Properties predicted by machine learning for possibly hypothetical materials:

When NbPd3 on diamond(110) is calculated with ML-r2SCAN with HSE06 band edges (remark: this method failed a lab check), the electron barrier is 4.3 eV.
When Y3Ge5 on 4H-SiC(000-1) is calculated with ML-r2SCAN with HSE06 band edges (remark: this method failed a lab check), the electron barrier is 2.3 eV.
When Hf3Si2 on SiGe(100) is calculated with ML-r2SCAN with HSE06 band edges (remark: this method failed a lab check), the electron barrier is 0.5 eV.
When RhGa on β-Ga2O3(100) is calculated with ML-r2SCAN with HSE06 band edges (remark: this method failed a lab check), the electron barrier is 0.5 eV.
When Na on c-BN(110) is calculated with ML-r2SCAN with HSE06 band edges (remark: this method failed a lab check), the electron barrier is 1.3 eV.
We ran ML-r2SCAN with HSE06 band edges on Ta2Se on ZnTe(001) (remark: this method failed a lab check) and found that its electron barrier is 1.3 eV.
We ran ML-r2SCAN with HSE06 band edges on Sc3RuC4 on ZnTe(001) (remark: this method failed a lab check) and found that its electron barrier is 0.8 eV.
When HfSi on GaN(10-10) is calculated with ML-r2SCAN with HSE06 band edges (remark: this method failed a lab check), the electron barrier is 0.7 eV.
When Au2Ga on AlN(0001) is calculated with ML-r2SCAN with HSE06 band edges (remark: this method failed a lab check), the electron barrier is 2.5 eV.
We ran ML-r2SCAN with HSE06 band edges on CaGe on ZnTe(110) (remark: this method failed a lab check) and found that its electron barrier is 0.6 eV.
We ran ML-r2SCAN with HSE06 band edges on Zr2Rh on O-terminated diamond(100) (remark: this method failed a lab check) and found that its electron barrier is 3.3 eV.
When YC2 on AlN(0001) is calculated with ML-r2SCAN with HSE06 band edges (remark: this method failed a lab check), the electron barrier is 1.8 eV.
When V5Si3 on AlGaN2(10-10) is calculated with ML-r2SCAN with HSE06 band edges (remark: this method failed a lab check), the electron barrier is 1.7 eV.
When LaNi3 on Si(100), with Ag segregation is calculated with ML-r2SCAN with HSE06 band edges (remark: this method failed a lab check), the electron barrier is 0.3 eV.
We ran ML-r2SCAN with HSE06 band edges on La3In on InGaP2(110) (remark: this method failed a lab check) and found that its electron barrier is 0.7 eV.
When Ni2In on InGaP2(001) is calculated with ML-r2SCAN with HSE06 band edges (remark: this method failed a lab check), the electron barrier is 0.9 eV.
We ran ML-r2SCAN with HSE06 band edges on ZrGe on GaN(000-1) (remark: this method failed a lab check) and found that its electron barrier is 0.5 eV.
When Ti2Pd on InGaAs2(110) is calculated with ML-r2SCAN with HSE06 band edges (remark: this method failed a lab check), the electron barrier is -0.2 eV.
When LaNi3 on N-terminated diamond(100) is calculated with ML-r2SCAN with HSE06 band edges (remark: this method failed a lab check), the electron barrier is 3.4 eV.
When NbAu2 on CdTe(001) is calculated with ML-r2SCAN with HSE06 band edges (remark: this method failed a lab check), the electron barrier is 0.5 eV.
When YCu2 on Si(110) is calculated with ML-r2SCAN with HSE06 band edges (remark: this method failed a lab check), the electron barrier is 0.4 eV.
When TiIr3 on O-terminated diamond(100) is calculated with ML-r2SCAN with HSE06 band edges (remark: this method failed a lab check), the electron barrier is 3.3 eV.
When Ta3Sb on InAs(110) is calculated with ML-r2SCAN with HSE06 band edges (remark: this method failed a lab check), the electron barrier is -0.4 eV.
When AuZn on SiGe(110) is calculated with ML-r2SCAN with HSE06 band edges (remark: this method failed a lab check), the electron barrier is 0.9 eV.